Output of a DFT surrogate (not first-principles results):

ML-hybrid DFT (HSE06) gives Er-211 (Er211) (remark: without LO-TO splitting) an ω$_{max}$(Γ) of 634 cm-1.
ML-r2SCAN with HSE06 band edges gives sulfur-site fluorine (F$_{\mathrm{S}}$) in PbS$_2$ (lead(IV) sulfide) (space group No. 136) (in the growth environment that most promotes this defect) (remark: further charges may be stable) an energy of defect formation with the Fermi level at the gap centre of 0.44 eV.
ML-r2SCAN+rVV10 predicts that a Na(110)/RbAlF$_4$(100) junction (remark: this method failed a lab check) has a work of separation per unit area of 0.29 J m-2.
ML-DFT (r2SCAN) predicts that FrY(CO$_3$)$_2$ (space group No. 15) has a heat of formation of -2.28 eV per atom.